1. Cu with F in solid solution (500 K): ML-r2SCAN Gibbs free energy of grain boundary segregation -0.97 eV
2. Pt with La in solid solution (550 K): ML-r2SCAN Gibbs free energy of grain boundary segregation -1.41 eV
3. Al with In in solid solution (600 K): ML-r2SCAN Gibbs free energy of grain boundary segregation -0.51 eV
4. Cu with S in solid solution (400 K): ML-r2SCAN Gibbs free energy of grain boundary segregation -1.04 eV
5. W with H in solid solution (500 K): ML-r2SCAN Gibbs free energy of grain boundary segregation -1.45 eV
6. Al with Br in solid solution (400 K): ML-r2SCAN Gibbs free energy of grain boundary segregation -1.65 eV
7. Ru with I in solid solution (800 K): ML-r2SCAN Gibbs free energy of grain boundary segregation -1.41 eV
8. Cu with S in solid solution (750 K): ML-r2SCAN Gibbs free energy of grain boundary segregation -0.95 eV